ML estimates (not simulated directly)

Task: estimate the ML-r2SCAN+rVV10 result for CoS8Ti3 (space group No. 166).
Answer: E_form -1.18 eV atom⁻¹